Learned estimates of DFT results for materials that may not exist

ML-r2SCAN+rVV10 on a learned potential's paths predicts that vacancy-mediated oxygen self-diffusion in Y2OSe2 in P4/nmm, no. 129 (ion charge: -2, path: the easiest) has an Em of 1.21 eV.
ML-r2SCAN on a learned potential's paths gives vacancy-mediated oxygen self-diffusion in BaBi4O6 in P4/mmm, no. 123 (path: the easiest) an Em of 0.50 eV.
ML-r2SCAN on a learned potential's paths gives O migration by the vacancy mechanism in BiAlO3 in Pna21 (charge: -2, path: the easiest) an Em of 0.53 eV.
ML-r2SCAN on a learned potential's paths predicts that Ge_{i} diffusion in LaAl2Ge2 in I4/mmm, no. 139 (path: the easiest) has an Em of 0.42 eV.
ML-HSE06 on a learned potential's paths predicts that vacancy-mediated fluorine self-diffusion in K3Pb5ThF17 in Cmc2_1, no. 36 (ion charge: -1, path: the easiest) has an Em of 0.15 eV.
ML-r2SCAN on a learned potential's paths gives vacancy-mediated potassium self-diffusion in KLaW2O8 (potassium lanthanum tungstate) in I-4, no. 82 (ion charge: 3, path: the easiest) an Em of 1.40 eV.
ML-HSE06 on a learned potential's paths predicts that La migration by the vacancy mechanism in LaInO3 in Pnma (charge: 3, path: the easiest) has an Em of 3.01 eV.
ML-r2SCAN on a learned potential's paths predicts that Ag_{i} diffusion in Y5Ag2Ga2 in Cmce, no. 64 (path: the easiest) has an Em of 0.43 eV.
ML-HSE06 on a learned potential's paths predicts that Sr migration by the vacancy mechanism in SrTa4O11 in P6322 (charge: 2, path: the easiest) has an Em of 2.24 eV.
ML-HSE06 on a learned potential's paths gives Li migration by the vacancy mechanism in BaScLiTe3 in Cmcm (charge: 1, path: the easiest) an Em of 1.01 eV.
ML-HSE06 on a learned potential's paths predicts that vacancy-mediated oxygen self-diffusion in Mg2Hf3O8 in P4_332, no. 212 (ion charge: -2, path: the easiest) has an Em of 0.97 eV.
ML-HSE06 on a learned potential's paths gives Sc_{i} diffusion in ScAuAs in F-43m, no. 216 (path: the easiest) an Em of 0.96 eV.
ML-r2SCAN on a learned potential's paths predicts that Ta migration by the vacancy mechanism in Ta in Im-3m (path: the easiest) has an Em of 0.82 eV.
ML-r2SCAN on a learned potential's paths gives C migration by the vacancy mechanism in ZrNb2C2 in R-3m (path: the easiest) an Em of 3.62 eV.
ML-HSE06 on a learned potential's paths predicts that Cd_{i} diffusion in Cd2Hf7O16 in R-3, no. 148 (ion charge: 2, path: the easiest) has an Em of 1.03 eV.
ML-HSE06 on a learned potential's paths predicts that vacancy-mediated rubidium self-diffusion in K2Rb2GeS4 in Fddd, no. 70 (ion charge: 1, path: the easiest) has an Em of 0.40 eV.
ML-r2SCAN+rVV10 on a learned potential's paths predicts that vacancy-mediated lanthanum self-diffusion in La3HoTe5S in Cmmm, no. 65 (ion charge: 3, path: the easiest) has an Em of 1.31 eV.
ML-r2SCAN+rVV10 on a learned potential's paths gives vacancy-mediated cesium self-diffusion in Cs4BeCdSe4 in I-4m2, no. 119 (ion charge: 3, path: the easiest) an Em of 0.34 eV.
ML-r2SCAN on a learned potential's paths gives vacancy-mediated rhodium self-diffusion in YTi2Rh4 in I4/mmm, no. 139 (path: the easiest) an Em of 1.25 eV.
ML-r2SCAN on a learned potential's paths gives Hg migration by the vacancy mechanism in MgHgS2 in Pmc21 (charge: 2, path: the easiest) an Em of 0.82 eV.
ML-r2SCAN on a learned potential's paths predicts that vacancy-mediated copper self-diffusion in Cu(PF6)F in Imma, no. 74 (ion charge: 2, path: the easiest) has an Em of 1.34 eV.
ML-r2SCAN on a learned potential's paths predicts that Ti_{i} diffusion in Ti3Ga2 in P4/mbm, no. 127 (path: the easiest) has an Em of 0.35 eV.
ML-r2SCAN on a learned potential's paths predicts that N migration by the vacancy mechanism in Y2AlN in P63/mmc (path: the easiest) has an Em of 2.22 eV.
ML-HSE06 on a learned potential's paths predicts that In_{i} diffusion in InGa3O6 in P2_1/c, no. 14 (ion charge: 2, path: the easiest) has an Em of 0.91 eV.